These calculated values have been blurred a little, so none is exact

wurtzite AlN, complex of Sc substituting for Al and substitutional Ti on the Al sublattice
functional: approximate HSE06
pair binding energy (Sc_Al(0) + Ti_Al(0) → Sc_Al–Ti_Al(0)): 0 eV

polar orthorhombic HfO2 in Pca21, nearest-neighbor pair of Ti at a Hf site and a Sr atom occupying a Hf site
functional: approximate HSE06
remark: the host may rearrange around Sr_Hf–Ti_Hf(+1); the host may rearrange around Sr_Hf(+1)
binding energy of the +1 complex: 0.6 eV

4H-SiC, complex of a F atom occupying a C site and a P atom occupying a Si site
functional: approximate HSE06
complex binding energy for total charge 0: 1.43 eV

quartz-type GeO2, Si substituting for Ge as a nearest neighbour of a vacant O site
functional: approximate HSE06
equilibrium binding energy at the conduction band's bottom: -1.06 eV